Within ML-r2SCAN meta-GGA, monoclinic Hf<sub>2</sub>ZrO<sub>6</sub> (hafnium zirconium oxide) in C2/m, #12 (remark: without LO-TO splitting) is found to have a highest-frequency Γ mode without LO–TO splitting of 769 cm^-1.
the Si/CdS heterojunction, (001) orientation, at the in-plane lattice constant of Si was studied in ML-HSE06+SOC (remark: this method failed a lab check), where its valence band step from the second layer to the first layer equals 0.94 eV.
Within ML-r²SCAN+rVV10, bilayer Mg3Cu2O4Br2 (remark: this method failed a lab check) is found to have an ideal work of separation of 0.291 J m⁻².
Substitutional P on the Si site in wurtzite-stannite Cu<sub>2</sub>MgSiSe<sub>4</sub> (under the most favorable growth conditions for the defect) was studied in ML-r²SCAN with HSE06 band edges (remark: further charges may be stable), where its defect formation enthalpy with the Fermi energy at midgap equals 1.97 eV.